Surrogate-model predictions

Q: What does ML-estimated r2SCAN+rVV10 give for a Ti₂AlC(0001)/ZrTe(101̄0) stack?
A: The work of separation is 2.71 J/m².

Task: estimate the ML-estimated r2SCAN+rVV10 result for Im-3m V(110) on Fd-3m ZnGa2O4(110) (remark: this method failed a lab check: work of separation).
Answer: work of separation 3.51 J/m²

Q: What does ML-estimated r2SCAN+rVV10 give for CuZn(110) on Sr-ended SrMoO3(001) (cubic perovskite structure) (remark: this method has passed no lab check, and failed one on pairs that react)?
A: The work of separation is 1.17 J/m².

Q: What does ML-estimated r2SCAN+rVV10 give for a Ta₃B₂(111)/tetragonal GeO₂(101) stack (remark: this method failed a lab check: work of separation)?
A: The work of separation is 4.26 J/m².

Q: What does ML-estimated r2SCAN+rVV10 give for La(001) on Al2O3(11−20) (corundum structure) (remark: this method failed a lab check: a work of adhesion's change between two substrates)?
A: The work of separation is 1.4 J/m².

Task: estimate the ML-estimated r2SCAN+rVV10 result for a NbAu₂(101̄0)/NbIr₃(100) stack.
Answer: work of separation 6.12 J/m²

Q: What does ML-estimated r2SCAN+rVV10 give for a rhombohedral BaTiO₃(112̄0)/CeO₂(110) stack?
A: The work of separation is 1.57 J/m².

Q: What does ML-estimated r2SCAN+rVV10 give for R-3m Bi(01-12) on Fm-3m TaC(100)?
A: The work of separation is 0.95 J/m².

Q: What does ML-estimated r2SCAN+rVV10 give for an AlInP₂(100) [zincblende (110)]/YNiBi(110) stack?
A: The work of separation is 1.39 J/m².

Task: estimate the ML-estimated r2SCAN+rVV10 result for an AuSn(0001)/CuCl(111)A stack (remark: this method failed a lab check: work of separation).
Answer: work of separation 1 J/m²

Task: estimate the ML-estimated r2SCAN+rVV10 result for P42/mnm CrO2(101) on Fm-3m TiC(100).
Answer: work of separation 2.5 J/m²

Task: estimate the ML-estimated r2SCAN+rVV10 result for a Na₂PtO₂(001)/Li₂Te(110) stack.
Answer: work of separation 0.95 J/m²

Task: estimate the ML-estimated r2SCAN+rVV10 result for a TiSb₂(101)/Nb₂AlC(0001) stack.
Answer: work of separation 3.55 J/m²

Task: estimate the ML-estimated r2SCAN+rVV10 result for a Ta(110)/CaAg(001) stack.
Answer: work of separation 2.18 J/m²

Task: estimate the ML-estimated r2SCAN+rVV10 result for a TaN(101̄1) [P6̄2m]/LaMg₃(100) stack.
Answer: work of separation 2.52 J/m²

Q: What does ML-estimated r2SCAN+rVV10 give for P31c Si3N4(10-10) on Fm-3m ThO2(110)?
A: The work of separation is 2.24 J/m².